These calculated values have been blurred a little, so none is exact.

The ΔEm for 3D migration that approximate r2SCAN assigns to Sn migration by the interstitial mechanism in Cu2O (Pn-3m, cuprite, charge +2) is 0.97 eV.
Density functional theory with approximate r2SCAN+rVV10 with HSE06 band edges puts the ΔEc (InN relative to Bi₂Se₃) for P63mc InN(0001)A on R-3m Bi2Se3(0001) at about -0.38 eV.
For a Sb substitutional on Si complexed with a vacant Si site (SbSi–VSi) in zinc-blende Si₀.₅Ge₀.₅ (F-43m, ordered alloy) (remark: Sb_Si–v_Si(0) can rearrange into a lower defect; Sb_Si–v_Si can rearrange into a lower defect), the approximate HSE06 Eb for Sb_{Si}• + Va_{Si}′ ⇌ (Sb_{Si}–Va_{Si})× (energy cost of separating the pair) is about 0.59 eV.
Evaluating the transition level (+6/+4) above Ev for a N substitutional on O complexed with the H interstitial (N_{O}–Hᵢ) in c-In₂O₃ (remark: N_O–H_i(+6) is lower with its parts further apart; N_O–H_i(+6) may not be converged; N_O–H_i(+4) may not be converged; the host may rearrange around N_O–H_i(+6)) with approximate PBE0 gives 0.75 eV.
Going by approximate r2SCAN+rVV10 with HSE06 band edges, the Schottky barrier height for electrons for Sc₂Te₃(001) (Fddd) with a Pt(110) (Fm-3m) overlayer (remark: this method failed a lab check: a barrier's change between two metals on one substrate) should be about 0.3 eV.
When monolayer BiTeBr stacked on monolayer PtSe₂ is treated with approximate r2SCAN+rVV10 with HSE06 band edges, the ΔEc (BiTeBr relative to PtSe₂) is -1.37 eV.
The acceptor ionization energy (0/−1) for Mg on Al's site next to a vacancy of O in α-Al2O3 (R-3c), according to approximate PBE0, is about 4.77 eV.
The short answer is that the approximate HSE06 transition level (+3/0) below Ec for a C substitutional on N complexed with an In substitutional on Ga (CN–InGa) in wurtzite GaN is about 2.83 eV.
Our approximate HSE06 estimate of the migration barrier in the (0 0 1) plane for O migration by the interstitial mechanism in InGaAs2 (P-4m2, ordered zinc-blende, charge 0) is about 1.4 eV.
What does approximate r2SCAN give for the Ea for diffusion of vanadium migration by the vacancy mechanism in Al (Fm-3m, fcc, on Al's site, paired with a vacancy of Al)? 2.47 eV.
Approximate HSE06 predicts the Eb for neutral pair from neutral constituents (energy cost of separating the pair) for an O substitutional on F complexed with a vacant F site (OF–VF) in fluorite CaF₂ to be about 4.2 eV.
In the approximate r2SCAN (Ansatz, on a learned potential's structure, mesh ang: 32) description of a (10-14) grain boundary in Ru, second form, with C in hole 2 and C in hole 3 and C for its tight atom, the segregation energy per point defect is -0.9 eV.
What does approximate HSE06 give for the Eb for neutral pair from neutral constituents (energy cost of separating the pair) of a Mg substitutional on Si complexed with a Sn substitutional on Si (MgSi–SnSi) in α-quartz SiO₂ (P3₂21) (remark: the host may rearrange around Mg_Si–Sn_Si(0); the host may rearrange around Mg_Si(0))? 1.51 eV.
With the approximate r2SCAN+rVV10 with HSE06 band edges functional, the ΔEv (CuAlO₂ relative to CuAlTe₂) for R-3m CuAlO2(01-12) on I-42d CuAlTe2(110) works out to about -1.82 eV.
The ΔEv (Y₂Si₂O₇ relative to AgInO₂) for Y₂Si₂O₇(010) (C2/m) on AgInO₂(01-12) (R-3m), according to approximate r2SCAN+rVV10 with HSE06 band edges, is -0.96 eV.
Note on Ga hopping between interstitial positions in 4H-SiC (P6₃mc, q=+3): migration barrier ΔEm in all three dimensions (upper limit) with approximate r2SCAN is about 3.1 eV.
With approximate r2SCAN (VASP, unrelaxed), the impurity segregation energy from the bulk for S for Si in the film (site 1, with 2 Ti and 4 Si as neighbours) at a contact of amorphous Ti0.50Si0.50 on Si, wide sample 2 is -1.65 eV.
If approximate HSE06 is used for a Hf substitutional on In complexed with the H interstitial (Hf_{In}–Hᵢ) in InGaZnO₄ (P2/m, ordered alloy), the resulting Eb for neutral pair from neutral constituents (energy cost of separating the pair) is about -0.07 eV.
